MgRh2O4(111) grown on YAg(110), lattice match 3
functional: ML-r²SCAN+rVV10
remark: this method failed a lab check
work of separation W_sep: 3.93 J/m²

AlGa3N4(010) [wurtzite (11-20)] grown on sodium chloride (110), lattice match 3
functional: ML-r²SCAN+rVV10
remark: this method failed a lab check
work of separation W_sep: 0.66 J/m²

hexagonal boron nitride (0001) grown on zinc phosphide (101)
functional: ML-r²SCAN+rVV10
remark: this method failed a lab check
work of separation W_sep: 0.33 J/m²

I-42d CuBSe2(110) on Fd-3m Ge(111)
functional: ML-r²SCAN+rVV10
remark: this method failed a lab check
work of separation W_sep: 0.95 J/m²

copper(110) grown on trigonal lanthanum oxide (01-11)
functional: ML-r²SCAN+rVV10
remark: this method failed a lab check
work of separation W_sep: 1.19 J/m²

HfIr3(111) grown on hexagonal copper(I) iodide (10-10)
functional: ML-r²SCAN+rVV10
remark: this method failed a lab check
work of separation W_sep: 1.65 J/m²

disilicon dinitride oxide (110) grown on SrTiN2(001)
functional: ML-r²SCAN+rVV10
remark: this method failed a lab check
work of separation W_sep: 2.23 J/m²

Cs2P3(001) grown on copper gallium sulfide (103)
functional: ML-r²SCAN+rVV10
remark: this method failed a lab check
work of separation W_sep: 0.48 J/m²